Machine-learning estimates, not calculations

surrogate HSE06 hybrid DFT run on theta-aluminum oxide, S substitutional on O next to a Zr substitutional on Al (S(O)–Zr(Al)) finished: binding energy Eb (S(O)^0 + Zr(Al)^0 ⇌ (S(O)–Zr(Al))^0, positive means attraction) = 0.31 eV
ML-predicted HSE06 hybrid DFT run on monoclinic HfO2 (P21/c), interstitial Hf next to interstitial Mn finished: binding energy Eb (Hf(i)^-2 + Mn(i)^-1 ⇌ (Hf(i)–Mn(i))^-3, positive means attraction) = 0.86 eV